Approximate values from a learned model for possibly hypothetical materials:

compound  symmetry  functional  Poisson coefficient
monoclinic ZrMn2O6  C2/m  ML-r2SCAN+U  0.285
monoclinic Cu6SiGe2O12  Cm  ML-r²SCAN  0.301
BaCa3SiSbP3  Pmc21  ML-r2SCAN+rVV10  0.252
tetragonal Zn4PdCa2Si3  P-4m2  ML-r²SCAN  0.306
Zr4IrSi  P4/mcc  ML-r²SCAN  0.353
InCuTa2O7Cl  P4/mmm  ML-r²SCAN  0.335
cubic Ir2Co2GaMn7  Im-3m  ML-r²SCAN  0.264
cubic GaOsFeTi  F-43m  ML-r²SCAN  0.308
monoclinic IrNiFe2V12  C2/c  ML-r²SCAN  0.289
BaCu(TeO3)2  Pmn21  ML-r²SCAN  0.275
RhGaAl2  I-4m2  ML-r²SCAN  0.312
Ca3AuIn3Si2  C2/c  ML-r²SCAN  0.223
tetragonal Zr2Co2SiMo8Ir7  I-4m2  ML-r²SCAN  0.317
NiRu8  I4/mmm  ML-r²SCAN  0.254
trigonal AlRu3Ti2  P-3m1  ML-r²SCAN  0.295
triclinic K9Si2O11N  P1  ML-r²SCAN  0.299
TiP3  Pmmn  ML-r²SCAN  0.219
Sr2SnGeS5  Cmc21  ML-r²SCAN  0.282
orthorhombic Zn3NiY3  Imm2  ML-r²SCAN  0.352
BaLiCuGa  R3m  ML-r²SCAN  0.347
monoclinic Ir2CuO5  P2_1  ML-r2SCAN+U  0.332
Sr3La3Sc14Pd4Pt4  Cmc21  ML-r²SCAN  0.352
tetragonal Y7Ba2Ge  P-4m2  ML-r²SCAN  0.250
tetragonal ordered Ta0.5Nb0.5HfAs  P4mm  ML-r²SCAN  0.333